FeAuN2 (P-3m1), (02-21) surface
functional: ML-DFT-r2SCAN
work function: 5.22 eV

Mn2TaS6 (C2/m), (20-1) surface
functional: ML-r²SCAN+rVV10
work function: 5.52 eV

YAg6Sn6 (#71), (010) facet
functional: ML-DFT-r2SCAN
work function: 4.30 eV

ReCo3Al4 (#166), (0001) facet
functional: ML-DFT-r2SCAN
work function: 4.58 eV

TbPd2Si2 (#128), (103) facet
functional: ML-DFT-r2SCAN
work function: 4.14 eV

Ca2Ga2Ag2As (#12), (100) facet
functional: ML-DFT-r2SCAN
work function: 3.29 eV

ZnGa6Cu10SnBi (#5), (10-2) facet
functional: ML-DFT-r2SCAN
work function: 4.42 eV

Hf5Ti5CuSn6N (P-4), (121) surface
functional: ML-DFT-r2SCAN
work function: 4.14 eV

Fe2Ni3Al (#12), (100) facet
functional: ML-DFT-r2SCAN
work function: 4.64 eV

Li6CaSn2Bi (#71), (105) facet
functional: ML-DFT-r2SCAN
work function: 3.48 eV

Mg2CuSi4Au2C3 (Fdd2), (310) surface
functional: ML-DFT-r2SCAN
work function: 4.41 eV

TiMoCrMn (F-43m), (331) surface
functional: ML-DFT-r2SCAN
work function: 4.00 eV

Sc2AlFe6Sn5GeP2 (#160), (0001) facet
functional: ML-DFT-r2SCAN
work function: 4.80 eV

TiIn3O2 (#139), (110) facet
functional: ML-r²SCAN+rVV10
work function: 3.74 eV

Ag2SnGeTe4 (Fmm2), (111) surface
functional: ML-DFT-r2SCAN
work function: 4.86 eV

Sr2Al3Sn (#166), (10-17) facet
functional: ML-DFT-r2SCAN
work function: 3.00 eV